Calculated results with some random noise added

monoclinic HfO2 (space group P2_1/c, monoclinic), La–La complex (La_Hf–La_Hf)
functional: approximate hybrid DFT (HSE06)
binding energy of the complex (isolated defects minus complex) for Fermi level in the middle of the gap: -0.18 eV

diamond (C), C–Sn complex (C_i–Sn_C)
functional: approximate hybrid DFT (HSE06)
remark: Sn_C–C_i(0) may not be converged
binding energy of the complex (isolated defects minus complex) for Fermi level in the middle of the gap: 1.99 eV

wurtzite AlN, N–Y complex (N_i–Y_Al)
functional: approximate hybrid DFT (HSE06)
binding energy of the complex (isolated defects minus complex) for Y_Al (q = 0) + N_i (q = -1) -> (Y_Al-N_i) (q = -1): 0.38 eV

beta-N4Si3, vacancy–C complex (Vac_Si–C_Si)
functional: approximate hybrid DFT (HSE06)
remark: the host may rearrange around C_Si–v_Si(-1); C_Si–v_Si can rearrange into a lower defect; v_Si can rearrange into a lower defect
binding energy of the complex (isolated defects minus complex) for C_Si (q = 0) + Vac_Si (q = -1) -> (C_Si-Vac_Si) (q = -1): 1.66 eV

2H-WS2 (space group P63/mmc), C on S's site next to C on S's site
functional: approximate hybrid DFT (HSE06)
binding energy of the complex (isolated defects minus complex) for C_S (q = -1) + C_S (q = -1) -> (C_S-C_S) (q = -2): 0.28 eV

cubic O3Y2, Zr–Zr complex (Zr_Y–Zr_Y)
functional: approximate hybrid DFT (HSE06)
binding energy of the complex (isolated defects minus complex) for Zr_Y (q = 0) + Zr_Y (q = 0) -> (Zr_Y-Zr_Y) (q = 0): 0.22 eV

β-Ga2O3 (space group C2/m), Cl on O's site next to Ge on Ga's site
functional: approximate hybrid DFT (HSE06)
binding energy of the complex (isolated defects minus complex) for Cl_O (q = +1) + Ge_Ga (q = +1) -> (Cl_O-Ge_Ga) (q = +2): -0.65 eV

molybdenite (MoS2) (space group P6_3/mmc, hexagonal), O–Cl complex (O_S–Cl_S)
functional: approximate hybrid DFT (HSE06)
binding energy of the complex (isolated defects minus complex) for Cl_S (q = +1) + O_S (q = 0) -> (Cl_S-O_S) (q = +1): -0.28 eV